Rough figures, taken from calculations and perturbed at random

MgO [Fm-3m], Pt migration by the interstitial mechanism, rock-salt, charge +2; approximate r2SCAN; hopping barrier for long-range diffusion (in all three dimensions) 1.36 eV
GeO2 [P3121], He migration by the interstitial mechanism, α-quartz, charge 0; approximate r2SCAN; energy barrier for diffusion (excluding formation) (along [0 0 1]) 0.37 eV
θ-Al2O3, -4 state of Zn(Al) diffusing via V(Al); approximate HSE06 (remark: The guest and the vacancy have formal charges of one sign, so they may repel, and be kept together only by the definition); diffusion barrier (along [0 1 0]) 2.35 eV
wurtzite ZnO, -2 state of vacancy-assisted Cu on Zn sites (with V_Zn), unpaired electrons: 1; approximate r2SCAN; migration barrier (within the (0 0 1) plane) 1.01 eV
hafnon, HfSiO4, substitutional S on the O sublattice diffusing with a O vacancy [0]; approximate r2SCAN (remark: At the highest saddle the closed shell isn't the lowest electronic state); migration barrier (in all three dimensions) 4 eV
In2O3 [Ia-3], +4 state of mobile interstitial C, bixbyite; approximate r2SCAN; migration barrier (in all three dimensions) 1.54 eV
SiC [F-43m], Cr atom at an interstitial site carrying total charge +1, 3C, unpaired electrons: 5; approximate r2SCAN; rate-limiting migration barrier (in all three dimensions) 3.23 eV
Si [Fd-3m], Ga on the Si site paired with a Si vacancy [-1], diamond-cubic, unpaired electrons: 2; approximate HSE06; migration barrier (in all three dimensions) 1.22 eV